In place of calculations or measurements, all entries below give a machine-learned model's estimate of what the named method would yield. Some random noise has been added.

The estimated HSE06 pair binding energy (neutral charge states, negative if unbound) for the nearest-neighbour pair of a single Au atom replacing Y and an extra Au atom between lattice sites in bixbyite Y2O3 is 3.17 eV.
Turning to InGaZnO4 containing an extra Ag atom between lattice sites and Sc at an interstitial site as nearest neighbours, the estimated HSE06 pair binding energy (neutral charge states, negative if unbound) amounts to 0.16 eV.
The value we adopt for the estimated HSE06 pairing energy (isolated neutral defects minus neutral pair, positive if bound) of a pair of adjacent defects in InGaZnO4 comprising one Li atom in an interstitial position and Ba on the Zn sublattice is 1.0 eV.
Estimated HSE06 pair stabilization energy (energy saved by combining two neutral defects into a neutral complex) for Zn on the Si sublattice paired with the Na_i defect at nearest-neighbour distance in orthorhombic Si2N2O: about 5.71 eV.
For a complex of Mg on a host lattice site and the Cu_i defect at nearest-neighbour separation in C, we find the estimated HSE06 association energy (energy released on pairing, with all species neutral) to be about 8.1 eV.
For the Cu_i defect and a single S atom replacing P side by side in InP (F-43m), estimated HSE06 gives the pair dissociation energy (energy needed to split the neutral pair into isolated neutral defects) as about 0.1 eV.
